# Estimates from a network trained on simulations for real and hypothetical materials (not simulated directly)

| compound | space group | method | remark | highest optical phonon frequency at Γ [cm-1] |
|---|---|---|---|---|
| tetragonal Ba<sub>2</sub>Zn<sub>3</sub>Al<sub>5</sub> | #115 | ML-r2SCAN | without LO-TO splitting | 285 |